None of the values below was calculated or measured; each is a machine-learned estimate of what the named method would yield. Some random noise has been added.

The short answer is that the ML-predicted r2SCAN dopant segregation energy for an interstitial Pd atom at an interface site in the RhSi (FeSi type)/Si(110) stack (remark: an idealized interface) is about -1.6 eV.
This section concerns Al on a host lattice site as a nearest neighbour of O substituting for Ge in germanium, whose neutral-state binding energy in ML-predicted HSE06 is 1.5 eV.
For the binding energy (neutral pair relative to its separate neutral parts, positive if bound) for a complex of substitutional Be on the Zn site and Cl occupying one O site at nearest-neighbour separation in wurtzite ZnO, the ML-predicted HSE06 value is 0.8 eV.
Turning to W(110) on HfO2(210) (polar orthorhombic hafnia structure) with 7.9 atoms/nm² of H between them (remark: this method failed a lab check: a work of adhesion's change between two substrates), the ML-predicted r2SCAN+rVV10 relaxed separation work amounts to about 1.28 J/m2.
Density functional theory with ML-predicted r2SCAN puts the interfacial segregation energy (energy at the preferred interface site, taking the semiconductor interior as zero) for substitutional C on the Si site placed at the Rh2Sb (relaxed from COD 7222905)-on-Si(110) interface (remark: an idealized interface) at -0.34 eV.
The interface segregation energy (referenced to the dopant inside the semiconductor, negative if the best interface site attracts it) that ML-predicted r2SCAN assigns to one Fe atom in an interstitial position at the plane of contact between Hf3Rh5 and Ge(001) (remark: an idealized interface) is about -2.5 eV.
ML-predicted HSE06 predicts the pair dissociation energy (energy needed to split the neutral pair into isolated neutral defects) for a defect pair in SiGe with P on the Si sublattice next to one Zn atom in an interstitial position to be about 0.5 eV.
The pairwise binding energy obtained with ML-predicted HSE06 for an empty Ge lattice site in SiGe (F-43m) after capturing the F_i defect (remark: all defects neutral) is 1.8 eV.
The predicted work of adhesion (energy per area to part the interface into relaxed surfaces, leaving the impurity where the energy is lower) for Mo(110)/Ni2Si(100) (Co2Si structure) with 0.55 ML of S between film and substrate (remark: not checked against measurements), using ML-predicted r2SCAN, is about 1.11 J/m².
The defect-defect binding energy obtained with ML-predicted HSE06 for a defect pair in bixbyite In2O3 with Cl occupying one O site next to the C_O substitutional defect (remark: all defects neutral) is 0.9 eV.
